Crystal  Space group  Method  Predicted dE_g^dir/d ln V [eV]
YBiTeO6  P-31c  ML-r2SCAN  -0.68
calcium sulphite (CaSO3)  No. 14  ML-r2SCAN  -0.35